Predictions of a model fitted to DFT for real and hypothetical materials:

Calculations on bilayer AgCSO3F3 with ML-r²SCAN+rVV10 (remark: this method failed a lab check) yield a reversible work of separation per unit interface area of 0.147 J m⁻².

Calculations on bilayer AlGeTe with ML-r²SCAN+rVV10 (remark: this method failed a lab check) yield a reversible work of separation per unit interface area of 0.241 J m⁻².

With ML-r²SCAN+rVV10, we obtain for bilayer MnLa2S4 (remark: this method failed a lab check) a reversible work of separation per unit interface area of 0.348 J m⁻².

Calculations on bilayer SO2 with ML-r²SCAN+rVV10 (remark: this method failed a lab check) yield a reversible work of separation per unit interface area of 0.193 J m⁻².

With ML-r²SCAN+rVV10, we obtain for a bilayer of KCSO$_{3}$F$_{3}$ (remark: this method failed a lab check) a reversible work of separation per unit interface area of 0.138 J m⁻².

Calculations on a bilayer of HfZrSe$_{4}$ with ML-r²SCAN+rVV10 (remark: this method failed a lab check) yield a reversible work of separation per unit interface area of 0.285 J m⁻².

Calculations on bilayer Cd(OH)2 with ML-r²SCAN+rVV10 (remark: this method failed a lab check) yield a reversible work of separation per unit interface area of 0.549 J m⁻².

Calculations on a bilayer of CuC$_{2}$NH$_{2}$I with ML-r²SCAN+rVV10 (remark: this method failed a lab check) yield a reversible work of separation per unit interface area of 0.254 J m⁻².

With ML-r²SCAN+rVV10, we obtain for bilayer GeAsSe (remark: this method failed a lab check) a reversible work of separation per unit interface area of 0.272 J m⁻².

With ML-r²SCAN+rVV10, we obtain for bilayer YPS4 (remark: this method failed a lab check) a reversible work of separation per unit interface area of 0.217 J m⁻².

With ML-r²SCAN+rVV10, we obtain for bilayer Ni2PTe2 (remark: this method failed a lab check) a reversible work of separation per unit interface area of 0.361 J m⁻².

Calculations on bilayer Cr2Se5 with ML-r²SCAN+rVV10 (remark: this method failed a lab check) yield a reversible work of separation per unit interface area of 0.428 J m⁻².